Within ML-r2SCAN, PdTi2Ag (space group P4/mmm) is found to have a formation enthalpy of -0.23 eV/atom.